Estimates, from a fitted model

"Mg6 O8 Sn1","ML-estimated electron work function","4.51 eV"
// Pd₀.₉₅Cu₀.₀₅: ML-estimated photoelectric work function is 5.36 electronvolts